Neural-network predictions for known or invented materials (not first-principles results):

ML-r2SCAN gives La7Zn2MgSn2 [Cmmm] a largest intraband plasma frequency of 2.10 eV.
ML-r2SCAN predicts that Pd4GaAl3ZrLa [#174] has a largest intraband plasma frequency of 4.53 eV.
ML-r2SCAN predicts that Ga2Sr5As [#140] has a largest intraband plasma frequency of 1.89 eV.
ML-r2SCAN gives W4Ta2Hf [#1] a largest intraband plasma frequency of 5.62 eV.